These calculated values have been blurred a little, so none is exact.

For P63/mmc Hf(10-10) on P-1 HfZrO4(001) [baddeleyite (001)] (remark: this method failed a lab check: a barrier's change between two metals on one substrate), approximate r²SCAN+rVV10 with HSE06 band edges gives the barrier height ΦBp as about 4.7 eV.
Within the approximate DFT (r2SCAN) approximation, the ε(3-/2-) − Ev for Ag on Zn's site next to a vacancy of Zn in zinc-blende ZnS (F-43m) (remark: Ag_Zn–v_Zn can rearrange into a lower defect) takes the value 1.17 eV.
Turning to diffusion of the Sn_Ga-v_Ga complex in zinc-blende GaP (charge state -2), the approximate hybrid DFT (HSE06) migration energy (Em) for three-dimensional transport amounts to about 2.18 eV.
In the case of a pair made of a sulfur substitutional on oxygen and interstitial gallium in monoclinic Ga2O3 (remark: S_O–Ga_i(+3) may not be converged), the pair binding energy (positive means attraction) for S_O⁰ + Ga_i³⁺ ⇌ (S_O–Ga_i)³⁺ from approximate DFT (r2SCAN) is 0.1 eV.
Approximate r²SCAN+rVV10 with HSE06 band edges conduction band offset (YOF relative to Bi2Te3) for a film of YOF(0001) on Bi2Te3(0001): 4.5 eV.
The ε(3-/2-) − Ev obtained with approximate PBE0 for Mg on Ga's site next to a vacancy of Ga in beta-Ga2O3 (C2/m) (remark: Mg_Ga–v_Ga(-3) may not be converged; Mg_Ga–v_Ga can rearrange into a lower defect) is 2.11 eV.
Property: E_bind of the vacancy-impurity complex (attractive if > 0); system: Ge migration by the vacancy mechanism in Cu (Fm-3m, fcc, on Cu's site, paired with a vacancy of Cu); approximate DFT (r2SCAN) value: 0.23 eV.
The approximate DFT (r2SCAN) result for the metastable ε(3+/4+) − Ev of a pair made of a nitrogen substitutional on oxygen and a tantalum substitutional on hafnium in monoclinic HfO2 is -0.2 eV.
Note on a pair made of a zirconium substitutional on gallium and a missing gallium atom in β-Ga2O3 (remark: Zr_Ga–v_Ga can rearrange into a lower defect; v_Ga can rearrange into a lower defect): pair binding energy (positive means attraction) for neutral pair from neutral constituents with approximate hybrid DFT (HSE06) is about 3.99 eV.
For a pair made of a substitutional bismuth impurity and a chlorine interstitial in Si-I (remark: Bi_Si–Cl_i(+2) is lower with its parts further apart), we find the approximate hybrid DFT (HSE06) pair binding energy (positive means attraction) for Fermi level at the valence band maximum to be about -0.66 eV.
